Formula & Space group & Theory & Elastic constant (C12) [GPa] \\
\hline
LuGa2MoO6 & C2/c & ML-r²SCAN+U & 116 \\